Estimated by a model fitted to DFT

We ran estimated r2SCAN+rVV10 on NiSi(111) [Pnma] on ZrH2(112) [I4/mmm] and found that its work of separation is 2.9 J/m².